ML estimates

Crystal & Symmetry & Case & Theory & Migration energy barrier [eV] \\
\hline
K2NaLiS2 & Ibam & S hopping between interstitial positions, path: the easiest & ML-r²SCAN+rVV10 on a learned potential's paths & 0.54 \\
NiSbO4 & Imma & O vacancy diffusion, ion charge: -2, path: the easiest & ML-r²SCAN on a learned potential's paths & 0.96 \\